# Approximate values from a learned model for known or invented materials (not simulated directly)

| formula | space group | functional | n(0) |
|---|---|---|---|
| C10H8N2O2S | F-43m, no. 216 | ML-r2SCAN+rVV10 shifted to the HSE06 gap | 1.84 |
| K2Zn(OH)4 | P21/c | ML-r2SCAN shifted to the HSE06 gap | 1.554 |
| AuYBaTe3 | Cmcm, no. 63 | ML-r2SCAN+rVV10 shifted to the HSE06 gap | 2.95 |
| RuNa2O4 | Fddd, no. 70 | ML-r2SCAN shifted to the HSE06 gap | 1.95 |
| ThLi2At6 | Fm-3m, no. 225 | ML-r2SCAN shifted to the HSE06 gap + spin-orbit coupling | 2.33 |
| In2Cu2NpSe5 | C2/m | ML-r2SCAN+rVV10 shifted to the HSE06 gap | 3.45 |
| SrPtP2O8 | C2/m, no. 12 | ML-r2SCAN shifted to the HSE06 gap | 1.85 |
| WIn2Sr3O9 | P-3m1, no. 164 | ML-r2SCAN shifted to the HSE06 gap | 2.03 |
| VMgBaSe4F | C2/c, no. 15 | ML-r2SCAN shifted to the HSE06 gap | 2.71 |
| Fr2VBr6 | I4/mmm | ML-r2SCAN+U+rVV10 shifted to the HSE06 gap | 2.11 |
| AlLi3SiO5 | Pna21, no. 33 | ML-r2SCAN shifted to the HSE06 gap | 1.585 |
| Cr8LiNa7K16H48 | P-3m1, no. 164 | ML-r2SCAN shifted to the HSE06 gap | 1.69 |
| vanadium pentafluoride | Cc, no. 9 | ML-r2SCAN+rVV10 shifted to the HSE06 gap | 1.74 |
| PuLi2Rb2Se4 | C2/m, no. 12 | ML-r2SCAN+rVV10 shifted to the HSE06 gap | 2.33 |
| Mn2CaF6 | P-3m1, no. 164 | ML-r2SCAN+U shifted to the HSE06 gap | 1.481 |
| C38H8F20Mo2Se2O8 | P-1, no. 2 | ML-r2SCAN+rVV10 shifted to the HSE06 gap | 1.93 |
| Nb6H5F19 | Cm | ML-r2SCAN+U+rVV10 shifted to the HSE06 gap | 1.87 |
| TlCsF4 | F-43m | ML-r2SCAN shifted to the HSE06 gap | 1.532 |
| Co2VNbK2Cl12 | P-1, no. 2 | ML-r2SCAN+U+rVV10 shifted to the HSE06 gap | 1.88 |
| WCaSrBaO6 | F-43m, no. 216 | ML-r2SCAN shifted to the HSE06 gap | 2.02 |
| LaSbTe2Br2 | P21/c, no. 14 | ML-r2SCAN+rVV10 shifted to the HSE06 gap | 3.08 |
| TiMgScS4 | Imma, no. 74 | ML-r2SCAN shifted to the HSE06 gap | 2.49 |
| La2(BrCrO3)3 | Pnma | ML-r2SCAN shifted to the HSE06 gap | 2.15 |
| PbC10N2H8Br2 | C2/m, no. 12 | ML-r2SCAN+rVV10 shifted to the HSE06 gap | 1.90 |
| palladium(II) chloride | C2/c, no. 15 | ML-r2SCAN+rVV10 shifted to the HSE06 gap | 2.29 |
| Sn10Sr6Ba4K15Cs5 | P1, no. 1 | ML-r2SCAN shifted to the HSE06 gap | 3.13 |
| C3HO6Nd | Cc | ML-r2SCAN+rVV10 shifted to the HSE06 gap | 1.73 |
| Rb2SnBr5F | I4mm | ML-r2SCAN+rVV10 shifted to the HSE06 gap | 1.79 |
| Ca2FeNbO6 | C2/c | ML-r2SCAN shifted to the HSE06 gap | 2.14 |
| CaBaSe2 | I41/amd, no. 141 | ML-r2SCAN shifted to the HSE06 gap + spin-orbit coupling | 2.22 |
| C2H9Sb9O | P-1, no. 2 | ML-r2SCAN+rVV10 shifted to the HSE06 gap | 3.10 |
| sodium vanadyl phosphate | Pnma, no. 62 | ML-r2SCAN+U shifted to the HSE06 gap | 1.82 |